Neural-network predictions for possibly hypothetical materials

We ran ML-r2SCAN on Co<sub>0.66</sub>Sc<sub>0.25</sub>B<sub>0.09</sub> glass (remark: a learned potential made the glass) and found that its mass density ρ<sub>m</sub> is 6.5 g/cm3.
We ran ML-r²SCAN+rVV10 on Ge<sub>0.39</sub>Ga<sub>0.23</sub>Zn<sub>0.22</sub>W<sub>0.16</sub>O<sub>x</sub> glass (remark: a learned potential made the glass) and found that its mass density ρ<sub>m</sub> is 5.0 g/cm3.